| Formula | Space group | Theory | Remark | Result |
|---|---|---|---|---|
| melt-quenched amorphous ZrTeNbOx (Zr:Te:Nb = 86:10:4) | - | ML-r²SCAN with HSE06's shift | a learned potential made the glass; this method failed a lab check | estimated Tauc gap 4.40 eV |
| Pm3̄m HfRu(110) deposited on Amm2 BaTiO₃(100) | - | ML-r²SCAN+rVV10 with HSE06 band edges | this method failed a lab check | electron barrier 0.25 eV |
| Ga₆SiAg₆GeSe₁₆ | P4̄ | ML-r²SCAN+rVV10 | - | formation energy -0.48 eV per atom |
| Sr3GeO | Pnma | ML-HSE06 | - | estimated band gap 0.75 eV |